Estimated by a model fitted to DFT

Task: estimate the estimated r²SCAN+rVV10 result for NbRh3 (100) (Pm-3m) on BN (0001) (P63/mmc) (remark: this method failed a lab check: work of separation).
Answer: work of separation 0.84 J/m²

Q: What does estimated r²SCAN+rVV10 give for HfB2 (11-20) (P6/mmm) on NiSb (0001) (P63/mmc)?
A: The work of separation is 3.96 J/m².

Task: estimate the estimated r²SCAN+rVV10 result for Mo (100) (Im-3m) on NbAu2 (11-20) (P6/mmm).
Answer: work of separation 4.19 J/m²

Q: What does estimated r²SCAN+rVV10 give for DyH2 (111) (Fm-3m) on SrZn2P2 (0001) (P-3m1) (remark: this method failed a lab check: work of separation)?
A: The work of separation is 1.27 J/m².

Task: estimate the estimated r²SCAN+rVV10 result for HfSi (001) (Pnma) on YSi (111) (Cmcm).
Answer: work of separation 2.1 J/m²

Task: estimate the estimated r²SCAN+rVV10 result for CuMnAs (001) (P4/nmm) on CoPt (100) (P4/mmm).
Answer: work of separation 3.74 J/m²

Q: What does estimated r²SCAN+rVV10 give for Fm-3m Al(110) on Pm-3m KMgF3(100) (remark: this method failed a lab check: work of separation)?
A: The work of separation is 0.41 J/m².

Q: What does estimated r²SCAN+rVV10 give for Ir (100) (Fm-3m) on PtSn (10-10) (P63/mmc)?
A: The work of separation is 3.39 J/m².

Q: What does estimated r²SCAN+rVV10 give for P42/mcm AgTaF6(001) on Pcca BiGaO3(100)?
A: The work of separation is 0.8 J/m².

Task: estimate the estimated r²SCAN+rVV10 result for RuAl (111) (Pm-3m) on TaB2 (0001) (P6/mmm).
Answer: work of separation 5.29 J/m²

Task: estimate the estimated r²SCAN+rVV10 result for Co (0001) on top of Sr-terminated cubic perovskite-type SrVO3 (001) (remark: this method has passed no lab check, and failed one on pairs that react).
Answer: work of separation 1.26 J/m²

Q: What does estimated r²SCAN+rVV10 give for SrS (100) (Fm-3m) on BPO4 (100) (I-4)?
A: The work of separation is 0.42 J/m².

Task: estimate the estimated r²SCAN+rVV10 result for CoAl (100) (Pm-3m) on CaO2 (001) (I4/mmm) (remark: this method failed a lab check: work of separation).
Answer: work of separation 6.57 J/m²

Q: What does estimated r²SCAN+rVV10 give for V3S (100) (I-42m) on OsSi (100) (P213) (remark: this method failed a lab check: work of separation)?
A: The work of separation is 4.36 J/m².

Q: What does estimated r²SCAN+rVV10 give for PtAs2 (110) (Pa-3) on PbS (110) (Fm-3m)?
A: The work of separation is 0.95 J/m².

Task: estimate the estimated r²SCAN+rVV10 result for Pm-3m Ti3AlC(100) on Pmmn Cu3Ge(001).
Answer: work of separation 3 J/m²

Q: What does estimated r²SCAN+rVV10 give for Cu (100) (Fm-3m) on MgAg (111) (Pm-3m)?
A: The work of separation is 2.45 J/m².

Q: What does estimated r²SCAN+rVV10 give for P63/mmc Zn(0001) on Cmcm SrSn(010)?
A: The work of separation is 1.18 J/m².

Task: estimate the estimated r²SCAN+rVV10 result for Hf (0001) on top of sinoite-type Si2N2O (110) (remark: this method failed its lab check).
Answer: work of separation 2.77 J/m²

Task: estimate the estimated r²SCAN+rVV10 result for TiSi2 (001) (Fddd) on Ge (111) (Fd-3m) (remark: this method failed a lab check: work of separation).
Answer: work of separation 1.91 J/m²

Q: What does estimated r²SCAN+rVV10 give for Fm-3m Pt(110) on P-6m2 TaN(10-10)?
A: The work of separation is 3.01 J/m².

Q: What does estimated r²SCAN+rVV10 give for TiAl3 (001) (I4/mmm) on Rh (110) (Fm-3m)?
A: The work of separation is 5.2 J/m².

Task: estimate the estimated r²SCAN+rVV10 result for Fd-3m LaNi2(111) on Pm-3m TbHg(110).
Answer: work of separation 2.27 J/m²

Q: What does estimated r²SCAN+rVV10 give for Be(0001) on YSi(010) (CrB structure) (remark: this method has passed no lab check, and failed one on pairs that react)?
A: The work of separation is 2.22 J/m².

Q: What does estimated r²SCAN+rVV10 give for CuScO2 (11-20) (P63/mmc) on GaAs (100) (F-43m)?
A: The work of separation is 1.08 J/m².

Task: estimate the estimated r²SCAN+rVV10 result for Pd3B (001) (Pnma) on Pb2O3 (100) (P21/c) (remark: this method failed a lab check: work of separation).
Answer: work of separation 1.42 J/m²

Q: What does estimated r²SCAN+rVV10 give for TiAl3 (001) (I4/mmm) on YSi2 (001) (I41/amd)?
A: The work of separation is 3.83 J/m².

Q: What does estimated r²SCAN+rVV10 give for Sc2C (0001) (P-3m1) on ZnWO4 (110) (P2/c) (remark: this method failed a lab check: work of separation)?
A: The work of separation is 3.2 J/m².

Task: estimate the estimated r²SCAN+rVV10 result for CoAl (110) (Pm-3m) on RuB2 (100) (Pmmn).
Answer: work of separation 4.39 J/m²

Task: estimate the estimated r²SCAN+rVV10 result for MgS (100) (Fm-3m) on Cr2O3 (01-12) (R-3c).
Answer: work of separation 1.77 J/m²

Task: estimate the estimated r²SCAN+rVV10 result for ThNi2 (10-11) (P6/mmm) on Na (100) (Im-3m).
Answer: work of separation 0.85 J/m²

Task: estimate the estimated r²SCAN+rVV10 result for Au(001) on SrMoO3(110) (cubic perovskite structure) (remark: this method has passed no lab check, and failed one on pairs that react).
Answer: work of separation 1.42 J/m²